Formula, Method, Remark, ΦBp [eV]
Hf2Ga3/Si(110) Schottky contact, ML-r²SCAN with HSE06 band edges, this method failed a lab check, 0.73